Estimated by a model fitted to DFT

gallium (100) [Cmce] on top of ZrNi3 (10-10) [P6_3/mmc] | ML-predicted r2SCAN+rVV10 | work of separation per unit area 3.1 J/m²
thorium disulfide (001) [Pnma] on top of Na3OCl (100) [Pm-3m] | ML-predicted r2SCAN+rVV10 | work of separation per unit area 1.5 J/m²
Nb3Te (111) [Pm-3n] on top of gallium selenide (0001) [P-6m2] | ML-predicted r2SCAN+rVV10 (remark: this method failed a lab check: work of separation) | work of separation per unit area 1 J/m²
Nb5N6 (10-10) [P6_3/mcm] on top of TmAu (110) [Pm-3m] | ML-predicted r2SCAN+rVV10 | work of separation per unit area 3.3 J/m²
Ti2AlC (0001) [P6_3/mmc] on top of diiridium phosphide (110) [Fm-3m] | ML-predicted r2SCAN+rVV10 | work of separation per unit area 5.5 J/m²
P42/mnm MoO2(001) on P-3m1 La2O2Se(0001) | ML-predicted r2SCAN+rVV10 (remark: this method failed a lab check: work of separation) | work of separation per unit area 1.4 J/m²
P4/nmm Ta2Se(001) on P4/nmm Ba2OTe(001) | ML-predicted r2SCAN+rVV10 (remark: this method failed a lab check: work of separation) | work of separation per unit area 0.4 J/m²
Ba2ZnN2 (001) [I4/mmm] on top of barium titanate (100) [P4mm] | ML-predicted r2SCAN+rVV10 | work of separation per unit area 3.1 J/m²